Machine-learning estimates (not first-principles results)

ML-r²SCAN run on Ca2Al2Ge2Ir3Pd (Pmmn) finished: figure of merit ρ0λ = 19.9 ×10⁻¹⁶ Ω m²
ML-r²SCAN run on tetragonal YAsS₄ (No. 141) finished: Debye temperature from the mean phonon frequency = 414 K
ML-r²SCAN run on trigonal U₂H₂TeSe (No. 164) finished: lowest plasma frequency ωp = 0.48 eV
ML-r²SCAN run on BaAu2Ge2 (P4/nmm) finished: ε2^inter(0.5 eV) = 56